K₃Cu₅Te₄ (P3̄m1, No. 164), V_Te center
functional: ML-HSE
remark: further charges may be stable
trap level E_t − E_v (+/0): 0.28 eV

LiSc2MoH7 (P63/mmc), interstitial Sc
functional: ML-r2SCAN with HSE06 band edges
remark: further charges may be stable
trap level E_t − E_v (+/0): 1.69 eV

SrBi₂Ta₂O₉ (P1̄, No. 2), Ni_Bi center
functional: ML-HSE
remark: further charges may be stable
trap level E_t − E_v (+/0): 0.44 eV

Ga2PoS4 (I4/m), S on Po's site
functional: ML-HSE
remark: further charges may be stable
trap level E_t − E_v (+/0): 0.28 eV

La₁₀Mo₃O₂₄ (C2, No. 5), V_O center
functional: ML-r2SCAN with HSE06 band edges
remark: further charges may be stable
trap level E_t − E_v (+/0): 3.42 eV

Sr₂ZnO₃ (Pnma, No. 62), H_O center
functional: ML-r2SCAN with HSE06 band edges
remark: further charges may be stable
trap level E_t − E_v (+/0): 3.78 eV

high-BaSi₂O₅, Te_O center
functional: ML-HSE
remark: further charges may be stable
trap level E_t − E_v (+/0): 1.99 eV

Ra₂SrTi₃O₉ (Cmm2, No. 35), Oᵢ center
functional: ML-r2SCAN with HSE06 band edges
remark: further charges may be stable
trap level E_t − E_v (+/0): 0.78 eV